Output of a DFT surrogate for known or invented materials:

RbCu2TaTe4(013) surface (Amm2) by ML-r2SCAN -> specific surface energy 0.19 J m⁻²
boron bismuthide(100) surface (Cm) by ML-r2SCAN -> specific surface energy 0.17 J m⁻²
ScZr4Zn5 (P4/mmm), (221) surface by ML-r2SCAN -> specific surface energy 1.84 J m⁻²
YPtZn (P63/mmc), (20-23) surface by ML-r2SCAN -> specific surface energy 1.26 J m⁻²
carbon tetrachloride(100) surface (P2_1/c) by ML-r2SCAN+rVV10 -> specific surface energy 0.09 J m⁻²
KPtGa(112) surface (P4/nmm) by ML-r2SCAN -> specific surface energy 0.38 J m⁻²
ScFeSn2Ir(021) surface (Pmmm) by ML-r2SCAN -> specific surface energy 1.13 J m⁻²
SrCaTiNbPd6 (F-43m), (110) surface by ML-r2SCAN -> specific surface energy 1.20 J m⁻²
ordered SiTe0.5S1.5(001) surface (I-4) by ML-r2SCAN -> specific surface energy 0.56 J m⁻²
Cd9Sc2O12(10-1) surface (C2/m) by ML-r2SCAN -> specific surface energy 0.81 J m⁻²
CoIr2Pt(100) surface (P4mm) by ML-r2SCAN -> specific surface energy 2.58 J m⁻²
InBS3 (P-1), (011) surface by ML-r2SCAN+rVV10 -> specific surface energy 0.26 J m⁻²